Estimated by a model fitted to DFT

At the estimated r²SCAN+rVV10 level, La(111) bonded to Al-terminated 211 MAX-type V$_2$AlC(0001) (remark: this method has passed no lab check, and failed one on pairs that react) shows an interface separation energy of 2.4 J m-2.

According to estimated r²SCAN+rVV10, Nb$_2$AlC(0001) grown on NbFeSb(100) (remark: this method failed a lab check: work of separation) has a work of separation per unit area of 3.9 J m-2.

According to estimated r²SCAN+rVV10, Pnma Pt2Ge3(201) on Fm-3m CaO(100) (remark: this method failed a lab check: work of separation) has a work of separation per unit area of 1 J m-2.

According to estimated r²SCAN+rVV10, Fm-3m Cs2PtCl6(100) on R-3c TeO3(01-12) has a work of separation per unit area of 0.4 J m-2.

According to estimated r²SCAN+rVV10, Tc(10$\bar{1}$0) grown on ZrSi(001) has a work of separation per unit area of 3.9 J m-2.

At the estimated r²SCAN+rVV10 level, Hf$_3$Al$_3$C$_5$(0001) grown on VB(001) shows a work of separation per unit area of 3.9 J m-2.

At the estimated r²SCAN+rVV10 level, Ce(111) bonded to Co2Si-type Ni$_2$Si(100) (remark: this method has passed no lab check, and failed one on pairs that react) shows an interface separation energy of 3.4 J m-2.

According to estimated r²SCAN+rVV10, α-W(111) grown on TmTl(110) has a work of separation per unit area of 3.2 J m-2.

At the estimated r²SCAN+rVV10 level, Pm-3m BaSnO3(100) on Fm-3m CrN(100) shows a work of separation per unit area of 3.3 J m-2.

At the estimated r²SCAN+rVV10 level, SrHg(110) grown on hexagonal NbN(10$\bar{1}$2) shows a work of separation per unit area of 2.7 J m-2.

At the estimated r²SCAN+rVV10 level, tetragonal MoO$_2$(001) grown on Bi$_2$Se$_3$(0001) (remark: this method failed a lab check: work of separation) shows a work of separation per unit area of 0.7 J m-2.

According to estimated r²SCAN+rVV10, TiSi$_2$(001) [Cmcm] grown on Ta$_2$O$_5$(111) (remark: this method failed a lab check: work of separation) has a work of separation per unit area of 1.2 J m-2.

According to estimated r²SCAN+rVV10, AgMg(110) bonded to M′-fergusonite-type YTaO$_4$($\bar{1}$11) (remark: this method failed a lab check: a work of adhesion's change between two substrates) has an interface separation energy of 0.8 J m-2.

According to estimated r²SCAN+rVV10, Zr$_2$InN(10$\bar{1}$0) grown on Th(111) has a work of separation per unit area of 1.7 J m-2.

According to estimated r²SCAN+rVV10, I-43d Cu15Si4(100) on Fm-3m InTe(100) has a work of separation per unit area of 1.3 J m-2.

At the estimated r²SCAN+rVV10 level, W$_5$Si$_3$(100) grown on Nb$_3$Si$_2$(100) shows a work of separation per unit area of 3.6 J m-2.

At the estimated r²SCAN+rVV10 level, Pt3Sn(111) on C(110) (diamond structure) (remark: this method failed its lab check) shows an interface separation energy of 3.1 J m-2.

At the estimated r²SCAN+rVV10 level, trigonal La$_2$O$_3$(0001) grown on CuBS$_2$(110) shows a work of separation per unit area of 0.7 J m-2.

At the estimated r²SCAN+rVV10 level, Nb$_2$Se$_3$(10$\bar{1}$) grown on Nb$_3$B$_2$(100) shows a work of separation per unit area of 2 J m-2.

At the estimated r²SCAN+rVV10 level, BaPdS$_2$(010) grown on SrZnO$_2$(001) shows a work of separation per unit area of 1.2 J m-2.

At the estimated r²SCAN+rVV10 level, Re(0001) grown on Cu$_2$GeTe$_3$(101) shows a work of separation per unit area of 2.4 J m-2.

According to estimated r²SCAN+rVV10, Fm-3m Ir(110) on Pm-3m ZrRh3(100) has a work of separation per unit area of 5.3 J m-2.

According to estimated r²SCAN+rVV10, W(110) bonded to Ta-terminated TaN(0001) (ε-TaN type) (remark: this method has passed no lab check, and failed one on pairs that react) has an interface separation energy of 6.3 J m-2.

According to estimated r²SCAN+rVV10, P-31c Ti6O(10-10) on Pm-3m ErMg(111) has a work of separation per unit area of 3.1 J m-2.

According to estimated r²SCAN+rVV10, MoP$_2$(111) grown on Co$_2$AlSi$_2$(01$\bar{1}$1) has a work of separation per unit area of 2.6 J m-2.

At the estimated r²SCAN+rVV10 level, Pb(001) bonded to fluorite-type NiSi$_2$(111) (remark: this method has passed no lab check, and failed one on pairs that react) shows an interface separation energy of 1.3 J m-2.

At the estimated r²SCAN+rVV10 level, TmIn$_3$(110) grown on Cu$_2$SiS$_3$(010) (remark: this method failed a lab check: work of separation) shows a work of separation per unit area of 1.3 J m-2.

At the estimated r²SCAN+rVV10 level, Mg(10$\bar{1}$1) grown on Tb(10$\bar{1}$0) shows a work of separation per unit area of 1.8 J m-2.

According to estimated r²SCAN+rVV10, LaH$_2$(111) grown on TiIr$_3$(111) has a work of separation per unit area of 2.9 J m-2.

According to estimated r²SCAN+rVV10, ZrRu(110) grown on TiB(210) has a work of separation per unit area of 3.9 J m-2.

At the estimated r²SCAN+rVV10 level, P4/mmm FeNi(100) on Fm-3m LiCl(100) (remark: this method failed a lab check: work of separation) shows a work of separation per unit area of 0.6 J m-2.

According to estimated r²SCAN+rVV10, RuGa$_2$(010) grown on Ge$_2$Sb$_2$Te$_5$(0001) has a work of separation per unit area of 1 J m-2.